Output of a DFT surrogate for known or invented materials (not calculations)

ML-r²SCAN run on Au2Pd8Cr (Pm) finished: bulk modulus = 172 GPa